Surrogate-model predictions

estimated HSE06 gives the Li_Al-Br_O associate in alpha-Al2O3 (R-3c) an E_bind (Br_O^+ + Li_Al^0 ⇌ (Br_O–Li_Al)^+, > 0 is attractive) of 2.16 eV.

ML-predicted HSE06 gives Be on Hf's site next to interstitial O in monoclinic HfO2 (P21/c) an E_bind (neutral pair from neutral constituents, > 0 is attractive) of 1.93 eV.

surrogate HSE06 gives C on Zr's site next to Ca on Zr's site in monoclinic ZrO2 (P21/c) an E_bind (C_Zr^0 + Ca_Zr^2- ⇌ (C_Zr–Ca_Zr)^2-, > 0 is attractive) of 0.8 eV.

surrogate HSE06 predicts that a complex of a C interstitial and vanadium on the C site in 4H-SiC (P6_3mc) has an E_bind (vanadium_C^+ + C_i^0 ⇌ (vanadium_C–C_i)^+, > 0 is attractive) of 1.61 eV.

ML-HSE06 gives the F_i-W_Ga associate in wurtzite GaN an E_bind (W_Ga^3+ + F_i^- ⇌ (W_Ga–F_i)^2+, > 0 is attractive) of 1.69 eV.

ML-predicted HSE06 predicts that the W_Al-Hf_Al associate in wurtzite AlN (P6_3mc) has an E_bind (Hf_Al^0 + W_Al^- ⇌ (Hf_Al–W_Al)^-, > 0 is attractive) of 1.44 eV.

ML-predicted HSE06 predicts that the C_i-Be_Ga associate in cubic GaP has an E_bind (neutral pair from neutral constituents, > 0 is attractive) of 1.93 eV.

ML-predicted HSE06 predicts that Mo on In's site next to interstitial Be in bixbyite In2O3 (Ia-3) has an E_bind (Fermi level at the conduction band minimum, > 0 is attractive) of -0.29 eV.